Machine-learning estimates, not calculations

Crystal; Functional; Remark; Result
bcc W(110) on Ti2GaC(0001); estimated r2SCAN+rVV10; -; work of separation (WoS) 5.17 J/m2
WC(10-11) on RuB2(110); estimated r2SCAN+rVV10; -; work of separation (WoS) 4.9 J/m2
SrTl(100) on Ba3In2O6(001); estimated r2SCAN+rVV10; this method failed a lab check: work of separation; work of separation (WoS) 1.46 J/m2
P-6m2 LiPd(10-10) on I-42d MgSiAs2(110); estimated r2SCAN+rVV10; this method failed a lab check: work of separation; work of separation (WoS) 1.96 J/m2
Ti3Al(10-10) on La10Si8O3(10-10); estimated r2SCAN+rVV10; -; work of separation (WoS) 2.82 J/m2
Fd-3m YNi2(100) on Pbcn CaNb2O6(010); estimated r2SCAN+rVV10; this method failed a lab check: work of separation; work of separation (WoS) 1.97 J/m2
P4/mmm PdHg(101) on Pnma Li3PO4(100); estimated r2SCAN+rVV10; this method failed a lab check: work of separation; work of separation (WoS) 0.54 J/m2
Sr(111) on CaF2(111) (fluorite structure); estimated r2SCAN+rVV10; this method failed a lab check: a work of adhesion's change between two substrates; interfacial cleavage energy 0.34 J/m2
ErMg(110) on AgInS2(101); estimated r2SCAN+rVV10; this method failed a lab check: work of separation; work of separation (WoS) 2.39 J/m2
Ni3S2(10-11) on AuSn4(010); estimated r2SCAN+rVV10; -; work of separation (WoS) 0.9 J/m2
PdCu3(110) on Cs(100); estimated r2SCAN+rVV10; -; work of separation (WoS) 1.13 J/m2
B13C2(01-12) on cubic ZnS(100); estimated r2SCAN+rVV10; this method failed a lab check: work of separation; work of separation (WoS) 2.92 J/m2